Predictions of a model fitted to DFT for possibly hypothetical materials.

Pt7Ag2 in P-3m1
functional: ML-r2SCAN
bulk modulus: 228 GPa

ordered Cs0.75Rb0.25Au in P6_3/mmc
functional: ML-r2SCAN
bulk modulus: 12 GPa

ZrIrGe2Si in I4mm
functional: ML-r2SCAN
bulk modulus: 147 GPa

La2Au4ZnGa3 in P-4m2
functional: ML-r2SCAN
bulk modulus: 99 GPa

TlAg15Ga16Se24S8 in P1
functional: ML-r2SCAN
bulk modulus: 54 GPa

In4FeCo2Ir4Pt in P1
functional: ML-r2SCAN
bulk modulus: 179 GPa

Pd2PtS6 in C2/m
functional: ML-r²SCAN+rVV10
bulk modulus: 31 GPa

PtC8H12In4 in P-1
functional: ML-r²SCAN+rVV10
bulk modulus: 22 GPa

Au3Rh3Sn in R-3m
functional: ML-r2SCAN
bulk modulus: 181 GPa

Zr8Hf in I4/mmm
functional: ML-r2SCAN
bulk modulus: 91 GPa

MgSiN2 in I-42d
functional: ML-r2SCAN
bulk modulus: 188 GPa

Zr2NbRu5Ge2 in P4/mbm
functional: ML-r2SCAN
bulk modulus: 222 GPa